Output of a DFT surrogate.

When MnScCr2S6 (R3) is calculated with ML-r2SCAN meta-GGA, the spontaneous magnetization is 0.603 T.
When K3IrF6 (P21/c) is calculated with ML-r2SCAN+SOC, the valence-band spin splitting is 0.00 meV.
When LiMn3CdO8 (Pmc21) is calculated with ML-r2SCAN+U and HSE06, the sum of IR intensities is 11923 km/mol.
We ran ML-r2SCAN+rVV10 on HfAl2B6 (R-3m) and found that its crystal density is 5.92 g cm⁻³.
We ran ML-r2SCAN meta-GGA on MgCa2Co9 (P4/mmm) and found that its imaginary part of the dielectric constant due to interband transitions at 0.75 eV is 48.9.
We ran ML-r2SCAN+rVV10 shifted to the HSE06 gap on C11H10N2O3 (P21/m) and found that its direct absorption onset at α = 1 μm⁻¹ is 3.32 eV.
When Ba5Ag6 (Cmmm) is calculated with ML-r2SCAN meta-GGA, the luminous transmittance T_lum for a 10 nm thin film is 43.9 %.
When Ti4As2N (I4/mmm) is calculated with ML-r2SCAN meta-GGA, the min. plasma freq. is 2.47 eV.
We ran ML-r2SCAN+SOC on CsSr2IO6 (R3) and found that its valence-band spin splitting is 3.27 meV.
When Ca10Sc3Cr6Cu5 (P63mc) is calculated with ML-r2SCAN meta-GGA, the crystal density is 3.22 g cm⁻³.
We ran ML-r2SCAN meta-GGA on Bi4O5Br2 (P21) and found that its formation energy per atom including spin-orbit coupling is -1.14 eV per atom.
When Ca4AgSn3IrPd5 (R3m) is calculated with ML-r2SCAN meta-GGA, the min. plasma freq. is 3.09 eV.
When CsSmZr3C2O12 (C2/c) is calculated with ML-HSE06 hybrid DFT, the birefringence δ is 0.101.
When Pd9Zn2Sb (P4/mmm) is calculated with ML-r2SCAN meta-GGA, the min. plasma freq. is 3.44 eV.
We ran ML-r2SCAN meta-GGA on LaCa (Pmmn) and found that its R at λ = 550 nm is 64.7 %.
When YHf2Sn9 (P4/mmm) is calculated with ML-r2SCAN meta-GGA, the R at λ = 450 nm is 65.7 %.